Output of a DFT surrogate (not first-principles results).

amorphous TiO2-Nb2O5-GeO2 (25.9 mol% GeO2 and 17.6 mol% Nb2O5, balance TiO2)
functional: ML-r2SCAN+rVV10
remark: a learned potential made the glass
mean coordination of the cations: 5.23